Compound, Space group, Case, Theory, Remark, Result
Pt3Fe on a-Al2O3, -, -, ML-r2SCAN, a learned potential made the glass; this method failed a lab check, effective work function 5.20 eV
niobium platinum sulfide Nb2Pt3S8, "Pbam, #55", -, ML-r2SCAN, -, static k value 13.2
amorphous La52Si28Hf20 oxynitride with 38% N, -, -, ML-r²SCAN+rVV10, a learned potential made the glass, energy of formation ΔEf -2.77 eV per atom
C9H10SbF3N3P, "P21, #4", -, ML-r²SCAN+rVV10, -, average electron effective mass 4.4 m_0
amorphous As60Sr27Ta13 oxide, -, -, an ML model of a learned potential, -, mass density ρm 4.52 g cm⁻³
F14 O4 S3 Se12, "P3, #143", -, ML-r²SCAN+rVV10, -, effective hole mass 7.8 m_0
L10 CoPd(101) surface, -, -, an ML model of the study of adsorption in HSE06+D4 (starting from r²SCAN's structures), -, adsorption energy of sulfur from HSE06 with the D4 dispersion correction -1.89 eV
BaCo2As2, I4/mmm, (103) surface, ML-r2SCAN, -, workfunction 3.51 eV
B2 Dy5 F9 O6, "C2/c, #15", -, ML-r2SCAN, -, average electron effective mass 1.46 m_0
Bi4 Sc1 Si1, "P-3, #147", -, ML-r²SCAN+rVV10, -, shear elastic modulus 15.0 GPa
film of scandium trialuminide (111) on rhombohedral perovskite-type lanthanum aluminate (11−20), -, -, ML-r²SCAN+rVV10, this method failed a lab check, interfacial work of separation 1.28 J/m^2
tungsten disulfide (0001) [P63/mmc] with a CoSn(10-10) [P6/mmm] overlayer, -, -, ML-r²SCAN+rVV10 with HSE06 band edges, this method failed a lab check, n-type barrier height 0.62 eV
AlAs0.9375Sb0.0625/Ge on Ge(110), -, -, ML-HSE06 + spin-orbit coupling, this method failed a lab check, conduction-band edge of the second layer above that of the first layer 0.05 eV
amorphous N65Lu24In11 oxide, -, -, ML-r2SCAN, a learned potential made the glass, static dielectric constant ε0 9.0
amorphous Si25.9Y9.2Al1.8O52.3N10.7, -, -, ML-r2SCAN, a learned potential made the glass, per-atom formation energy -2.78 eV per atom
C14H20CoN18Se2, "P-1, #2", -, ML-HSE06, -, predicted band gap 3.31 eV